# Properties predicted by machine learning for materials that may not exist (not calculations)

SrRhGa4 [Cmcm], neutral missing Ga atom, Ga-rich regime; ML-r2SCAN meta-GGA; E_f: 1.14 eV